Machine-learning estimates, not calculations

ML-predicted r2SCAN+rVV10 predicts that Cu3Al(100)/NiB(010) has a work of separation (WoS) of 2.96 J m⁻².

ML-predicted r2SCAN+rVV10 gives CrO2(101)/HfRu(110) a work of separation (WoS) of 3.89 J m⁻².

ML-predicted r2SCAN+rVV10 gives Ni3Sn4(100)/Co2MnGa(100) a work of separation (WoS) of 3.55 J m⁻².

ML-predicted r2SCAN+rVV10 gives YbIn(110)/Mo(111) a work of separation (WoS) of 2.63 J m⁻².